Estimated by a model fitted to DFT

At the surrogate hybrid DFT (HSE06) level, the cobalt-chromium pair (Co_i–Cr_i) in diamond cubic Si (space group #227) shows a pairing energy for Co_i (q = 0) + Cr_i (q = 0) ⇌ (Co_i-Cr_i) (q = 0) (isolated defects minus complex) of 0.58 eV.

At the estimated hybrid DFT (HSE06) level, the hafnium-cobalt pair (Hf_Al–Co_i) in wurtzite AlN shows a pairing energy for p-type limit, E_F = E_v (isolated defects minus complex) of -1.25 eV.

At the surrogate hybrid DFT (HSE06) level, Ca on In's site next to Cd on In's site in bixbyite In2O3 (space group Ia-3) shows a pairing energy for neutral pair from neutral constituents (isolated defects minus complex) of 0.8 eV.

According to estimated hybrid DFT (HSE06), the carbon-manganese pair (CAl–MnAl) in α-Al2O3 (space group #167) has a pairing energy for neutral pair from neutral constituents (isolated defects minus complex) of 2.52 eV.

According to surrogate hybrid DFT (HSE06), the copper-nitrogen pair (Cu_W–N_i) in 2H-WSe2 (space group #194) has a pairing energy for Cu_W (q = -1) + N_i (q = 0) ⇌ (Cu_W-N_i) (q = -1) (isolated defects minus complex) of 1.79 eV.

According to surrogate hybrid DFT (HSE06), the tin-fluorine pair (Sn_Ga–F_i) in zinc-blende GaP (space group #216) has a pairing energy for Sn_Ga (q = +1) + F_i (q = -1) ⇌ (Sn_Ga-F_i) (q = 0) (isolated defects minus complex) of 0.5 eV.

At the ML-estimated hybrid DFT (HSE06) level, the lithium-beryllium pair (Li_C–Be_i) in cubic diamond (C) shows a pairing energy for n-type limit, E_F = E_c (isolated defects minus complex) of 2.57 eV.

According to surrogate hybrid DFT (HSE06), Zr on Si's site next to interstitial Fe in α-quartz SiO2 (space group P3221) has a pairing energy for Zr_Si (q = -1) + Fe_i (q = 0) ⇌ (Zr_Si-Fe_i) (q = -1) (isolated defects minus complex) of 0.6 eV.